Formula  Space group  Method  Shear modulus [GPa]
SnGaPd14  No. 123  ML-r²SCAN  43
AsS2  No. 14  ML-r²SCAN+rVV10  11
Zn2Be2SiP10  No. 12  ML-r²SCAN  52
Rh5Ta4Ca  No. 123  ML-r²SCAN  58
Ba7NbTe4WSe6  No. 115  ML-r²SCAN+rVV10  18
W4KO12  No. 229  ML-r²SCAN  149
Ca2InRh3O8  P-62m  ML-r²SCAN  48
Pt2La2O5  No. 84  ML-r²SCAN  56
descloizite (lead zinc vanadate hydroxide)  -  ML-r²SCAN  34
AgFe2Ti4  No. 11  ML-r²SCAN  44
Bi4Ir3NiSr2  No. 115  ML-r²SCAN  22
Co2Zn4V3Hf3  No. 143  ML-r²SCAN  60
GaTb3  No. 194  ML-GGA-PBEsol  26
NbCrMnC  P4/nmm  ML-r²SCAN  114
WRePd4  Pmmn  ML-r²SCAN  110
Hg17Dy8Se7S12  No. 42  ML-r²SCAN+rVV10  17